| Formula | Theory | Remark | Schottky barrier height for electrons [eV] |
|---|---|---|---|
| Fm-3m Co2FeSi(110) on Fm-3m SrF2(110) | ML-r2SCAN+rVV10 with HSE06 band edges | this method failed a lab check | 3.3 |
| P3̄m1 HfTe₂(0001) on a R3̄m Sb₂Te₂Se(0001) substrate | ML-r2SCAN+rVV10 with HSE06 band edges | this method failed a lab check | 0.2 |
| P4/mmm CoPt(100) on a P6₃/mmc MoS₂(0001) substrate | ML-r2SCAN+rVV10 with HSE06 band edges | this method failed a lab check | 0.6 |
| Pm3̄m YPt₃(100) on a P2/c MgWO₄(110) substrate | ML-r2SCAN+rVV10 with HSE06 band edges | this method failed a lab check | 0.6 |
| P63/mmc Ru(0001) on R-3m KErS2(10-14) | ML-r2SCAN+rVV10 with HSE06 band edges | this method failed a lab check; 4f levels left out | 0.7 |
| P4/mmm MnIr(112) on Fm-3m NiO(100) | ML-r2SCAN+rVV10 with HSE06 band edges | this method failed a lab check | 2.5 |
| P63/mmc CuS(0001) on P21/c As2Se3(010) | ML-r2SCAN+rVV10 with HSE06 band edges | this method failed a lab check | 0.6 |
| Fm-3m Ag(111) on Pnna SnWO4(010) | ML-r2SCAN+rVV10 with HSE06 band edges | this method failed a lab check | 0.2 |